Q: What does ML-HSE06 with spin–orbit coupling give for the AlGaAs (Al content 18.75%)/InGaAs (In content 56.25%) heterojunction, strained to In0.0625Al0.9375P (001) (remark: this method failed a lab check)?
A: The conduction-band offset (In0.5625Ga0.4375As minus Al0.1875Ga0.8125As) is -0.57 eV.

Q: What does ML-HSE06 with spin–orbit coupling give for Al0.1875Ga0.8125N/In0.375Al0.5Ga0.125N on In0.3125Al0.25Ga0.4375N(10−10) (remark: this method failed a lab check)?
A: The conduction-band offset (In0.375Al0.5Ga0.125N minus Al0.1875Ga0.8125N) is -0.48 eV.

Task: estimate the ML-HSE06 with spin–orbit coupling result for the AlGaAs (Al content 50%)/In0.1875Ga0.8125As0.75P0.25 heterojunction, strained to Ge (110) (remark: this method failed a lab check).
Answer: conduction-band offset (In0.1875Ga0.8125As0.75P0.25 minus Al0.5Ga0.5As) -0.39 eV

Task: estimate the ML-HSE06 with spin–orbit coupling result for GaAs0.25Sb0.75/In0.25Ga0.75As0.4375Sb0.5625 on InP(001) (remark: this method failed a lab check).
Answer: conduction-band offset (In0.25Ga0.75As0.4375Sb0.5625 minus GaAs0.25Sb0.75) -0.24 eV

Q: What does ML-HSE06 with spin–orbit coupling give for InP/In0.4375Ga0.5625As0.25P0.75 on Zn0.375Cd0.625Se(001) (remark: this method failed a lab check)?
A: The conduction-band offset (In0.4375Ga0.5625As0.25P0.75 minus InP) is 0.08 eV.

Q: What does ML-HSE06 with spin–orbit coupling give for the In0.3125Al0.6875As0.75Sb0.25/InGaSb (In content 43.75%) heterojunction, strained to InAs0.5625P0.4375 (001) (remark: this method failed a lab check)?
A: The conduction-band offset (In0.4375Ga0.5625Sb minus In0.3125Al0.6875As0.75Sb0.25) is -0.08 eV.

Q: What does ML-HSE06 with spin–orbit coupling give for the GaAsSb (Sb content 87.5%)/AlAsSb (Sb content 50%) heterojunction, strained to GaSb (001) (remark: this method failed a lab check)?
A: The conduction-band offset (AlAs0.5Sb0.5 minus GaAs0.125Sb0.875) is 0.28 eV.

Task: estimate the ML-HSE06 with spin–orbit coupling result for the InAs/AlP heterojunction, strained to Al0.5625Ga0.4375Sb (001) (remark: this method failed a lab check).
Answer: conduction-band offset (AlP minus InAs) 0.46 eV

Q: What does ML-HSE06 with spin–orbit coupling give for the AlGaP (Al content 87.5%)/GaAsP (P content 87.5%) heterojunction, strained to AlAs0.375P0.625 (110) (remark: this method failed a lab check)?
A: The conduction-band offset (GaAs0.125P0.875 minus Al0.875Ga0.125P) is 0.44 eV.

Q: What does ML-HSE06 with spin–orbit coupling give for the InAsP (P content 75%)/InGaSb (In content 6.25%) heterojunction, strained to In0.25Ga0.75Sb (001) (remark: this method failed a lab check)?
A: The conduction-band offset (In0.0625Ga0.9375Sb minus InAs0.25P0.75) is 0.42 eV.

Q: What does ML-HSE06 with spin–orbit coupling give for the AlSb/In0.375Al0.625As0.5Sb0.5 heterojunction, strained to In0.25Al0.75Sb (001) (remark: this method failed a lab check)?
A: The conduction-band offset (In0.375Al0.625As0.5Sb0.5 minus AlSb) is -0.46 eV.

Task: estimate the ML-HSE06 with spin–orbit coupling result for In0.9375Ga0.0625As/In0.125Al0.6875Ga0.1875Sb on In0.625Al0.375As(001) (remark: this method failed a lab check).
Answer: conduction-band offset (In0.125Al0.6875Ga0.1875Sb minus In0.9375Ga0.0625As) 1.11 eV